Estimates for ideal, clean interfaces

orthorhombic Ag₃Sn(100)/cubic Cu(110); ML-predicted r2SCAN+rVV10; work of separation: 2.43 J/m²
tetragonal TaMoN(001)/orthorhombic IrSi(101); ML-predicted r2SCAN+rVV10; work of separation: 1.8 J/m²
tetragonal Si₃Ge(110) [diamond structure (100)]/orthorhombic FeAs₂(010); ML-predicted r2SCAN+rVV10; work of separation: 2.2 J/m²
P4/nmm ZrS(001) on P63/mmc La(0001); ML-predicted r2SCAN+rVV10; work of separation: 1.48 J/m²